Surrogate-model predictions

ML-estimated HSE predicts that Br on C's site next to S on Si's site in 4H-SiC [P63mc] has a pair binding energy for neutral defects (energy cost of separating the pair) of 2.08 eV.
estimated HSE predicts that a missing In atom paired with Co in an interstitial position (v_In–Co_i) in zinc-blende InP has a pair binding energy for neutral defects (energy cost of separating the pair) of 2.65 eV.
ML-HSE gives S on N's site next to interstitial Na in wurtzite AlN [P63mc] a pair binding energy for neutral defects (energy cost of separating the pair) of 1.02 eV.
surrogate HSE predicts that a substitutional In impurity at the Sn site paired with a substitutional Li impurity at the Sn site (In_Sn–Li_Sn) in α-SnO [#129] has a pair binding energy for p-type limit, EF = Ev (energy cost of separating the pair) of 0.18 eV.
surrogate HSE predicts that a substitutional Sn impurity at the Cu site paired with a missing Cu atom (Sn_Cu–v_Cu) in copper oxide Cu2O [#224] has a pair binding energy for neutral defects (energy cost of separating the pair) of 2.05 eV.
surrogate HSE gives Au on Si's site next to Zn on Si's site in zinc-blende SiGe [F-43m] (an ordered alloy) a pair binding energy for (Au_Si-Zn_Si)^{×} formed from Au_Si^{×} + Zn_Si^{×} (energy cost of separating the pair) of 0.33 eV.
estimated HSE gives Cr in an interstitial position paired with N in an interstitial position (Cr_i–N_i) in diamond cubic Si a pair binding energy for (Cr_i-N_i)^{×} formed from Cr_i^{•} + N_i′ (energy cost of separating the pair) of 1.89 eV.
ML-estimated HSE predicts that a substitutional W impurity at the Zr site paired with F in an interstitial position (W_Zr–F_i) in monoclinic ZrO2 [#14] has a pair binding energy for n-type limit, EF = Ec (energy cost of separating the pair) of -0.05 eV.
estimated HSE gives a substitutional P impurity at the Ga site paired with a missing Ga atom (P_Ga–v_Ga) in hexagonal GaN a pair binding energy for (P_Ga-v_Ga)^{••} formed from P_Ga^{••} + v_Ga^{×} (energy cost of separating the pair) of 0.86 eV.
ML-HSE gives a substitutional Te impurity at the O site paired with Ni in an interstitial position (Te_O–Ni_i) in bixbyite In2O3 a pair binding energy for n-type limit, EF = Ec (energy cost of separating the pair) of 0.42 eV.
surrogate HSE gives a vacancy of Zn next to interstitial S in zinc-blende ZnS [F-43m] a pair binding energy for (v_Zn-S_i)^{•} formed from v_Zn^{×} + S_i^{•} (energy cost of separating the pair) of 2.37 eV.
ML-predicted HSE predicts that Br on O's site next to interstitial F in monoclinic HfO2 [P21/c] has a pair binding energy for neutral defects (energy cost of separating the pair) of 4.8 eV.
estimated HSE predicts that a substitutional P impurity at the Ga site paired with the O self-interstitial (P_Ga–O_i) in indium gallium zinc oxide InGaZnO4 [#10] (alloy in an ordered configuration) has a pair binding energy for (P_Ga-O_i)^{×} formed from P_Ga^{••} + O_i′′ (energy cost of separating the pair) of 2.06 eV.
ML-estimated HSE gives a substitutional Na impurity at the Si site paired with Be in an interstitial position (Na_Si–Be_i) in beta-Si3N4 a pair binding energy for (Na_Si-Be_i)^{×} formed from Na_Si′′ + Be_i^{••} (energy cost of separating the pair) of 3.94 eV.
ML-estimated HSE predicts that a complex of a K-on-Ti substitution and a N-on-O substitution in anatase (titanium dioxide) has a pair binding energy for (K_Ti-N_O)′′′′ formed from K_Ti′′′ + N_O′ (energy cost of separating the pair) of -0.6 eV.
estimated HSE gives a substitutional Ca impurity at the Hf site paired with Li in an interstitial position (Ca_Hf–Li_i) in hafnium zirconium oxide HfZrO4 [#7] (alloy in an ordered configuration) a pair binding energy for Fermi level at the host's own trapped hole's level (energy cost of separating the pair) of 0.31 eV.
ML-predicted HSE predicts that a substitutional Al impurity at the Si site paired with a substitutional As impurity at the O site (Al_Si–As_O) in low quartz (SiO2) has a pair binding energy for (Al_Si-As_O)^{×} formed from Al_Si′ + As_O^{•} (energy cost of separating the pair) of 1.74 eV.
ML-HSE predicts that Mo on La's site next to Nb on La's site in hexagonal La2O3 [P-3m1] has a pair binding energy for (Mo_La-Nb_La)′′′ formed from Mo_La′′ + Nb_La′ (energy cost of separating the pair) of 0.77 eV.
surrogate HSE predicts that a substitutional Nb impurity at the Al site paired with a substitutional Si impurity at the Al site (Nb_Al–Si_Al) in rhombohedral LaAlO3 has a pair binding energy for (Nb_Al-Si_Al)^{••} formed from Nb_Al^{•} + Si_Al^{•} (energy cost of separating the pair) of -0.02 eV.
ML-HSE gives a substitutional Be impurity at the Ga site paired with N in an interstitial position (Be_Ga–N_i) in β-Ga2O3 [#12] a pair binding energy for (Be_Ga-N_i)^{•••} formed from Be_Ga^{•} + N_i^{••} (energy cost of separating the pair) of 1.29 eV.
estimated HSE predicts that a substitutional W impurity at the Mo site paired with Be in an interstitial position (W_Mo–Be_i) in 2H-MoS2 [#194] has a pair binding energy for (W_Mo-Be_i)^{•} formed from W_Mo^{×} + Be_i^{•} (energy cost of separating the pair) of -0.03 eV.
ML-HSE predicts that Be on C's site next to Nb on C's site in C [Fd-3m] has a pair binding energy for EF = Ev + Eg/2 (energy cost of separating the pair) of 3.33 eV.
estimated HSE gives a substitutional Ga atom paired with Cr in an interstitial position (Ga_Ge–Cr_i) in diamond-cubic Ge [#227] a pair binding energy for (Ga_Ge-Cr_i)^{×} formed from Ga_Ge′ + Cr_i^{•} (energy cost of separating the pair) of 0.51 eV.
surrogate HSE predicts that a substitutional C impurity at the O site paired with Na in an interstitial position (C_O–Na_i) in alpha-quartz GeO2 has a pair binding energy for neutral defects (energy cost of separating the pair) of 2.29 eV.